Learned estimates of DFT results for materials that may not exist:

| crystal | theory | remark | work of separation per unit area [J m⁻²] |
|---|---|---|---|
| tetragonal ZrSiS(001)/chalcopyrite MgGeAs2(001) | ML-r2SCAN+rVV10 | this method failed a lab check | 0.55 |
| rhombohedral Ba2PCl(0001)/orthorhombic perovskite NaMgF3(001) | ML-r2SCAN+rVV10 | this method failed a lab check | 0.51 |
| tetragonal Sn(100)/cubic BP(110) | ML-r2SCAN+rVV10 | this method failed a lab check | 1.29 |
| tetragonal TaP(001)/cubic InP(110) | ML-r2SCAN+rVV10 | this method failed a lab check | 3.01 |